Estimates from a network trained on simulations for real and hypothetical materials (not simulated directly)

crystal	space group	functional	remark	highest optical phonon frequency at Γ [cm^-1]
PrNb3Ni8B8N	#139	ML-r2SCAN	without LO-TO splitting	891
Sr4OCl6	#137	ML-r2SCAN	without LO-TO splitting	401
NbP	#61	ML-r2SCAN	without LO-TO splitting	420
V5S8	#2	ML-r2SCAN	without LO-TO splitting	404
C11H13N3O9Zn	#2	ML-r2SCAN+rVV10	without LO-TO splitting	3552
MnPtSnO6	#163	ML-r2SCAN+U	without LO-TO splitting	702
WSi2O6	#15	ML-r2SCAN+U	without LO-TO splitting	1133
SrGeS2	Pm	ML-r2SCAN	without LO-TO splitting	333
CrSn2V3(PO4)6	P-3m1	ML-r2SCAN+U+rVV10	without LO-TO splitting	1233
GaPO3Se	#1	ML-r2SCAN	without LO-TO splitting	1099
Sc2CoMoO6	#146	ML-r2SCAN+U	without LO-TO splitting	667
GaCrO3	#155	ML-r2SCAN+U	without LO-TO splitting	699
Ce22Cu3NiO46	R-3	ML-HSE06	without LO-TO splitting	639
KSrBiHfO6	#216	ML-r2SCAN	without LO-TO splitting	791
Ba2CuSO6	#2	ML-r2SCAN	without LO-TO splitting	993
Ti15SiO32	#164	ML-r2SCAN	without LO-TO splitting	883
Ga2V8SiO21	Imm2	ML-B3LYP	without LO-TO splitting	1009
CaMn3Ti4O12	#204	ML-r2SCAN+U	without LO-TO splitting	738
K5Fe7O13	F23	ML-HSE06	without LO-TO splitting	820
Y(TeO3)F	#11	ML-r2SCAN	without LO-TO splitting	817
InAs5O9	P-3	ML-r2SCAN	without LO-TO splitting	843
C11H15N5O6	#4	ML-r2SCAN	without LO-TO splitting	3397
YPt2CuGa	#119	ML-r2SCAN	without LO-TO splitting	229
BaTaNbO6	P3	ML-r2SCANh	without LO-TO splitting	801
Ra2Te2PtCl10	#4	ML-r2SCAN+rVV10	without LO-TO splitting	324
Sr3PdAl10O20	C2/m	ML-r2SCAN	without LO-TO splitting	941
TlBr2	I41/a	ML-HSEsol	without LO-TO splitting	195
Ba3Y2N4	#186	ML-r2SCAN	without LO-TO splitting	565
BeGeSbP	#9	ML-r2SCAN+rVV10	without LO-TO splitting	562
Mg4Zn2Cd3Se7O2	#15	ML-r2SCAN+rVV10	without LO-TO splitting	542
Zn8Sc15GaO32	#166	ML-PBE0	without LO-TO splitting	668
CaInMoF6	#163	ML-r2SCAN+U	without LO-TO splitting	493